| Crystal | Theory | n-type barrier height [eV] |
|---|---|---|
| TiAl(101)/quartz-type SiO$_2$(0001) stack | ML-r2SCAN+rVV10 with HSE06 band edges | 2.26 |
| Ir(001)/CaWO$_4$(112) stack | ML-r2SCAN+rVV10 with HSE06 band edges | 1.94 |
| Al(111) on Na2O(110) (antifluorite structure) | ML-r2SCAN+rVV10 with HSE06 band edges | 0.04 |
| Pd(111)/LiF(001) stack | ML-r2SCAN+rVV10 with HSE06 band edges | 6.60 |
| V(110)/Hf-terminated SrHfO$_3$(010) stack | ML-r2SCAN+rVV10 with HSE06 band edges | 1.66 |
| TiAl(101) on In2O3(0001) (corundum structure) | ML-r2SCAN+rVV10 with HSE06 band edges | -0.74 |
| Cu(001)/SnO$_2$(101) stack | ML-r2SCAN+rVV10 with HSE06 band edges | -0.05 |
| K(110)/MgF$_2$(101) stack | ML-r2SCAN+rVV10 with HSE06 band edges | 1.30 |
| Pd(111)/ZnF$_2$(100) stack | ML-r2SCAN+rVV10 with HSE06 band edges | 1.93 |
| Cu(111)/YTaO$_4$($\bar{1}$11) stack | ML-r2SCAN+rVV10 with HSE06 band edges | 1.80 |
| Ru(0001)/CaMoO$_4$(001) stack | ML-r2SCAN+rVV10 with HSE06 band edges | 0.82 |